Approximate values from a learned model.

[ML-r2SCAN+rVV10] C9H7Br2VO2 [Cc]: formation energy from the elements = -0.30 eV per atom
[ML-RPBE] In2Co2Si3 [P3m1, trigonal], (0001) surface: O adsorption energy (RPBE) = 0.44 eV
[ML-r²SCAN] BaSbF [P21/m], Ba and F on each other's sites, charge: 0: ΔE for site exchange of a nearby atom pair = 5.97 eV
[ML-r²SCAN] Al5InCuSb5As4 [Pmmm], (111) surface: DFT-r2SCAN adsorption energy of atomic hydrogen = -0.27 eV
[ML-r²SCAN] Ti2WGa [Fm-3m]: formation energy from the elements = -0.30 eV per atom
[ML-RPBE] B5MoOs3Ru7 [Cmmm], (110) surface: H adsorption energy (RPBE) = -0.59 eV
[ML-HSE] Sr2Cd(BO3)2 [Cm]: estimated band gap E_g = 4.55 eV
[ML-r²SCAN] YZn3As3 [Pnma]: ε_elec from r2SCAN = 14.6
[an ML model of a learned potential] amorphous Si58Al42 oxynitride with 7% N: specific mass = 2.50 g/cm³
[ML-r2SCAN+U] Pt2Ni3TiF18 [I4/m, tetragonal]: shear modulus G = 31.7 GPa
[ML-HSEsol] Sc2Rb2SeS5 [R3, rhombohedral]: formation energy from the elements = -1.49 eV per atom
[ML-r²SCAN] W6ScNa9O24 [R-3, rhombohedral]: shear modulus G = 20.6 GPa